A fitted model's guesses for possibly hypothetical materials (not first-principles results)

Calculations on Zn6SiBPt6 in P21/c with ML-DFT (r2SCAN) yield an estimated VBM–CBM gap of 0.00 eV.

Calculations on SnGaNi2O6 in R3, No. 146 with ML-r²SCAN+U yield an estimated VBM–CBM gap of 0.03 eV.

With ML-r²SCAN+rVV10, we obtain for C6H7ClO3 in Pnma an estimated VBM–CBM gap of 3.38 eV.

With ML-r²SCAN+rVV10, we obtain for Cs2MoS2O2 in Pnma an estimated VBM–CBM gap of 2.83 eV.